Rough figures, taken from calculations and perturbed at random

crystal  space group  system  method  remark  result
hafnia (HfO₂)  Pca2₁  (C_O–Ti_Hf) defect complex  approximate hybrid DFT (HSE06)  the host may rearrange around C_O–Ti_Hf(+6); C_O–Ti_Hf(+6) may not be converged; the host may rearrange around C_O(+6); C_O(+6) may not be converged; the host may rearrange around Ti_Hf(+2)  association energy (positive = bound) for Fermi level at the host's own trapped hole's level 0.5 eV
4H-SiC  P63mc  Si on C's site next to a vacancy of C  approximate hybrid DFT (HSE06)  Si_C–v_C can rearrange into a lower defect  association energy (positive = bound) for (Si_C–V_C)⁺¹ from Si_C⁰ + V_C⁺¹ 0.57 eV
diamond cubic Si  Fd-3m  Sb on Si's site next to interstitial O  approximate hybrid DFT (HSE06)  -  association energy (positive = bound) for Fermi level at the valence band maximum 0.03 eV
CuAu-I ordered In₀.₅Ga₀.₅As  P4̄m2  (Si_In–V_In) defect complex, ordered alloy  approximate hybrid DFT (HSE06)  v_In can rearrange into a lower defect  association energy (positive = bound) for (Si_In–V_In)⁻¹ from Si_In⁺¹ + V_In⁻² 0.46 eV